Machine-learning estimates for real and hypothetical materials (not first-principles results).

Compound	Symmetry	Method	Result
Ta4SiC2	P63/mmc	ML-r2SCAN	interband ε2 (1.25 eV) 36.2
La2LiCsTe4	Cmcm	ML-r²SCAN+rVV10	formation energy with spin-orbit coupling -1.68 eV/atom
Mg2Sr2Ba	P4/mbm	ML-r2SCAN	elastic constant (C44) 11.0 GPa
cubic TaC(100) with a tetragonal ZnSb2O6(101) overlayer, coincidence cell 2	-	ML-r²SCAN+rVV10	shortest distance across 1.88 Å
AlSr2Mn	P-1	ML-r2SCAN	states at Fermi level 0.66 per eV per atom
Cr3NiSr4O12	Im-3m	ML-r²SCAN+U	reflectance (550 nm) 17.9 %
PtZr2Sc5	I4/mmm	ML-r2SCAN	cohesive energy with spin-orbit coupling 4.85 eV/atom
Pt2Zr2Mg3Y	Immm	ML-r2SCAN	interband ε2 (1 eV) 36.8